# ML estimates for real and hypothetical materials (not calculations)

Calculations on IrCu2Mo3 in P63/mcm with ML-r²SCAN yield a predicted band gap of 0.00 eV.